Surrogate-model predictions

{"compound": "I4/mmm TaNi2(001) on Immm CsS(101)", "method": "ML-predicted r²SCAN+rVV10", "remark": "this method failed a lab check: work of separation", "work of separation [J m⁻²]": 2.21}
{"compound": "orthorhombic CaAg (010)/cubic HoTl (100) junction", "method": "ML-predicted r²SCAN+rVV10", "work of separation [J m⁻²]": 1.63}
{"compound": "P-3m1 Sm2O2Se(01-11) on R-3m NaYS2(10-14)", "method": "ML-predicted r²SCAN+rVV10", "work of separation [J m⁻²]": 0.97}
{"compound": "B2 TiTc (100)/NaCl-type LiH (100) junction", "method": "ML-predicted r²SCAN+rVV10", "remark": "this method failed a lab check: work of separation", "work of separation [J m⁻²]": 1.45}
{"compound": "P6/mmm ThIr5(10-10) on I-42d AgAlSe2(110)", "method": "ML-predicted r²SCAN+rVV10", "remark": "this method failed a lab check: work of separation", "work of separation [J m⁻²]": 2.51}
{"compound": "α-Al (100)/tetragonal AgGaS2 (101) junction", "method": "ML-predicted r²SCAN+rVV10", "remark": "this method failed a lab check: work of separation", "work of separation [J m⁻²]": 1.42}
{"compound": "Pnna BiTaO4(010) on Cmcm Ta3N5(110)", "method": "ML-predicted r²SCAN+rVV10", "work of separation [J m⁻²]": 1.02}
{"compound": "interface between Tl (0001) and rutile-structured IrO2 (101)", "method": "ML-predicted r²SCAN+rVV10", "remark": "this method has passed no lab check, and failed one on pairs that react", "work of separation [J m⁻²]": 1.47}
{"compound": "tetragonal Hf2Si (211)/rhombohedral UO2F2 (0001) junction", "method": "ML-predicted r²SCAN+rVV10", "remark": "this method failed a lab check: work of separation", "work of separation [J m⁻²]": 1.87}
{"compound": "Cmcm Pd3Te2(010) on P-3m1 Ac2O3(01-11)", "method": "ML-predicted r²SCAN+rVV10", "remark": "this method failed a lab check: work of separation", "work of separation [J m⁻²]": 1.3}
{"compound": "rhombohedral Ga2O3 (01-12)/monoclinic HfSe3 (001) junction", "method": "ML-predicted r²SCAN+rVV10", "work of separation [J m⁻²]": 0.39}
{"compound": "Pmmn Ag3Sn(100) on Fddd Ag2SO4(001)", "method": "ML-predicted r²SCAN+rVV10", "remark": "this method failed a lab check: work of separation", "work of separation [J m⁻²]": 0.94}